Learned estimates of DFT results for real and hypothetical materials

At the ML-r2SCAN level, Sc4AuGeO in Cmcm shows a DOS at E_F of 0.540 per eV per atom.
According to ML-r2SCAN+rVV10, Bi13 Ge3 Hg7 Na1 in Pm, No. 6 has a DOS at E_F of 0.271 per eV per atom.
According to ML-r2SCAN+rVV10, C12H34Y2N2O26Re4 in P-1 has a saturation magnetization of 0.020 T.
At the ML-r2SCAN+rVV10 level, Cs2 Se3 Sn1 in C2/m, No. 12 shows a longitudinal sound velocity of 2.23 km/s.